Estimates, from a fitted model

Table. ML-estimated bulk modulus [GPa].
Mo₂InC: 191
MgMoSb: 88
Pr₁₀Si₈O₃: 94
TcNiP: 218
Co₂Te₃ (Ia3̄): 76
Rb₂AlO₃: 57
ErInTe₂: 33.0
Na1.8Mo5.2Ta0.8Se6: 49.1
Nd3Bi5O12: 71
CsSb12Rh4: 89
Hg₀.₈₆Cd₀.₁₄Se: 54
SiPtO₃: 73
Ru23B6: 312
CdCu₆O₈: 138
Li4Si2SnO8: 83
In₀.₉₂Ga₀.₀₈Te: 28.4
Al₂.₀₁H₀.₁₇SiF₁.₈₃O₄.₄₃: 162
Mo₃Pt₂N: 376
La₀.₇₆Sc₀.₂₄H₃: 69
CdFeO₂ (R3̄m): 142
Ni₀.₆Cd₀.₄O: 165
BaCu₂As₄F₂₆: 18.1
RbAlSiO₄: 54
Fe₅Pb₂: 88